In Co0.41Fe2.59O4 the ML-estimated Debye temperature is 620 K at room temperature.